# ML estimates for possibly hypothetical materials

ML-r2SCAN + SOC run on Rb3TlV2O8 in P-3m1 finished: conduction band spin splitting parameter αc = 0.0000 eV Å
ML-HSE run on Ni6Ti2O9 in C2/m finished: net spin moment = 0.001 μB per atom